Estimates for ideal, clean interfaces

trigonal Ta2C(0001)/cubic NaF(100); ML-predicted r²SCAN+rVV10 (remark: this method failed a lab check: work of separation); work of separation 0.42 J/m²